Surrogate-model predictions

Q: What does ML-predicted r2SCAN+rVV10 give for Tc(0001) (P6_3/mmc) covered by Ir2P(100) (Fm-3m)?
A: The work of interfacial separation is 5.7 J/m².

Task: estimate the ML-predicted r2SCAN+rVV10 result for Nb(100) (Im-3m) covered by RhTe(10-11) (P6_3/mmc).
Answer: work of interfacial separation 4 J/m²

Task: estimate the ML-predicted r2SCAN+rVV10 result for MoO2(100) (P4_2/mnm) covered by Re(0001) (P6_3/mmc).
Answer: work of interfacial separation 3.3 J/m²

Task: estimate the ML-predicted r2SCAN+rVV10 result for Pnma Cr3C2(100) on I4/mmm In(101).
Answer: work of interfacial separation 2.6 J/m²